Formula & Space group & Theory & Remark & Result \\
\hline
film of L12 ScRh₃(100) on zinc-blende AlSb(110) & - & ML-r²SCAN+rVV10 & this method failed a lab check & interfacial work of separation 3.35 J m⁻² \\
In₃Nb₂TmY₄ & P6/mmm, hexagonal & ML-r2SCAN & - & shear modulus 38.3 GPa \\